Estimates for ideal, clean interfaces

1. Mg(0001) on KBr(001) (rock salt structure): ML-r²SCAN+rVV10 (remark: this method failed a lab check: a work of adhesion's change between two substrates) W_sep 0.19 J m-2
2. C15 YPt2(111) on rhombohedral CrCl3(0001): ML-r²SCAN+rVV10 (remark: this method failed a lab check: work of separation) W_sep 0.72 J m-2
3. orthorhombic Ta5B6(010) on cubic CoSi2(111): ML-r²SCAN+rVV10 W_sep 4.02 J m-2
4. cubic ScPt(111) on cubic LuPd(100): ML-r²SCAN+rVV10 W_sep 3.37 J m-2
5. hexagonal Hf5Ge3(10-10) on orthorhombic Ir2Si(001): ML-r²SCAN+rVV10 W_sep 4.84 J m-2
6. tetragonal InGaAs2(001) [zincblende (100)] on cubic CrN(100): ML-r²SCAN+rVV10 W_sep 1.2 J m-2
7. half-Heusler TaRuSb(110) on orthorhombic CaBr2(110): ML-r²SCAN+rVV10 W_sep 0.76 J m-2
8. C2/m HgCdO2(11-1) on P212121 ZnO2H2(001): ML-r²SCAN+rVV10 W_sep 0.97 J m-2
9. monoclinic TaSb2(10-1) on hexagonal Mg(10-10): ML-r²SCAN+rVV10 W_sep 1.08 J m-2
10. orthorhombic Pd2B(110) on hexagonal WC(10-10): ML-r²SCAN+rVV10 W_sep 2.45 J m-2
11. I-4 Zr3Te(100) on Fm-3m YSe(100): ML-r²SCAN+rVV10 W_sep 1.66 J m-2
12. cubic SrHg(110) on hexagonal Co(10-10): ML-r²SCAN+rVV10 W_sep 2.4 J m-2
13. 1:2 ordered perovskite Ba3MgNb2O9(11-20) on δ-UO3(110): ML-r²SCAN+rVV10 W_sep 1.66 J m-2
14. fluorite-type NiSi2(110) on cubic TiRu(100): ML-r²SCAN+rVV10 W_sep 4.25 J m-2
15. β′-NbRu(111) on hexagonal Hf5Si3(10-10): ML-r²SCAN+rVV10 W_sep 4.68 J m-2
16. orthorhombic Gd3NbO7(100) on orthorhombic Y3TaO7(100): ML-r²SCAN+rVV10 W_sep 2.17 J m-2
17. P63/mmc Ti3Al(10-10) on Fm-3m Co2MnGe(100): ML-r²SCAN+rVV10 W_sep 4.98 J m-2
18. monoclinic ZrS3(001) on orthorhombic Sr2Sn(100): ML-r²SCAN+rVV10 W_sep 1.06 J m-2
19. L12 HfIr3(111) on rhombohedral MgPdF6(0001): ML-r²SCAN+rVV10 (remark: this method failed a lab check: work of separation) W_sep 3.76 J m-2
20. P-3m1 Ti2O(10-10) on Cmcm Zr3AlN(001): ML-r²SCAN+rVV10 W_sep 3.75 J m-2
21. tetragonal CuGaS2(110) on fluorite CaF2(111): ML-r²SCAN+rVV10 W_sep 0.35 J m-2
22. cubic Si(100) on orthorhombic BaCO3(101): ML-r²SCAN+rVV10 W_sep 0.9 J m-2
23. bcc Ta(110) on fcc Au(111): ML-r²SCAN+rVV10 W_sep 4.12 J m-2
24. hexagonal AuSn(10-11) on AlB2-type YSi2(10-10): ML-r²SCAN+rVV10 W_sep 1.75 J m-2
25. hexagonal Pt2Ge(10-10) on tetragonal Sr4As2O(001): ML-r²SCAN+rVV10 (remark: this method failed a lab check: work of separation) W_sep 1.93 J m-2
26. D03 LaMg3(111) on hexagonal Hf(0001): ML-r²SCAN+rVV10 W_sep 2.51 J m-2
27. hexagonal TiSe(10-10) on trigonal Sm2O2Se(01-11): ML-r²SCAN+rVV10 (remark: this method failed a lab check: work of separation) W_sep 0.74 J m-2
28. cubic V3Si(110) on tetragonal PbTiO3(100): ML-r²SCAN+rVV10 (remark: this method failed a lab check: work of separation) W_sep 3.29 J m-2
29. orthorhombic BaCO3(101) on cubic GaP(100): ML-r²SCAN+rVV10 W_sep 0.76 J m-2
30. orthorhombic Nb2C(100) on tetragonal LaCuOSe(101): ML-r²SCAN+rVV10 (remark: this method failed a lab check: work of separation) W_sep 2.04 J m-2
31. Fm-3m Ag(100) on P4/mmm CuAu(101): ML-r²SCAN+rVV10 W_sep 2.33 J m-2
32. orthorhombic SrNbO3(010) on C15 ScNi2(111): ML-r²SCAN+rVV10 W_sep 2.77 J m-2